BaCr2S4 (Pmmn) by ML-r2SCAN (remark: without LO-TO splitting) => highest-frequency Γ mode without LO–TO splitting 372 cm^-1
monoclinic Ba4Ra2SnPb2O12 (P21) by ML-r2SCAN (remark: without LO-TO splitting) => highest-frequency Γ mode without LO–TO splitting 636 cm^-1
triclinic BaNa2SnO4 (P-1) by ML-r2SCAN (remark: without LO-TO splitting) => highest-frequency Γ mode without LO–TO splitting 666 cm^-1
Na3Mg2NbO6 (C2/m) by ML-r2SCAN (remark: without LO-TO splitting) => highest-frequency Γ mode without LO–TO splitting 677 cm^-1